Crystal & Space group & Method & Cohesive energy per atom [eV/atom] \\
\hline
tetragonal Pt$_5$CoAs & #123 & ML-DFT-r2SCAN & 5.32 \\
cubic Ni$_6$AgYO$_8$ & #200 & ML-DFT-r2SCAN & 4.99 \\
rhombohedral Pd$_3$S$_4$ & #166 & ML-r2SCAN+rVV10 & 3.95 \\
tetragonal Ca$_4$P$_3$Li & #123 & ML-DFT-r2SCAN & 3.72 \\
hexagonal Ni$_{15}$Cu$_5$Zr$_4$ & #189 & ML-DFT-r2SCAN & 4.93 \\
tetragonal AgLa$_2$ & #139 & ML-DFT-r2SCAN & 3.74 \\
tetragonal Ga$_2$ScHf & #123 & ML-DFT-r2SCAN & 4.58 \\
orthorhombic CuGdRbTe$_3$ & #63 & ML-r2SCAN+rVV10 & 3.87 \\
SrTeF & P21/c & ML-DFT-r2SCAN & 4.34 \\
triclinic C$_{10}$H$_{12}$MnO$_4$P & #2 & ML-r2SCAN+rVV10 & 4.77 \\
triclinic AgCeCs$_2$SbCl$_{12}$ & #2 & ML-r2SCAN+rVV10 & 3.29 \\
monoclinic Zn$_3$Cu$_2$Sr$_4$ & #12 & ML-DFT-r2SCAN & 2.29 \\
hexagonal Sn$_4$Ce$_5$ & #193 & ML-DFT-r2SCAN & 4.46 \\
triclinic Fe$_4$NaK$_3$Se$_8$ & #1 & ML-r2SCAN+rVV10 & 3.66 \\
tetragonal AlCo$_2$U$_2$ & #127 & ML-DFT-r2SCAN & 4.96 \\
Ho5Rh2O12 & C2/m & ML-DFT-r2SCAN & 6.39 \\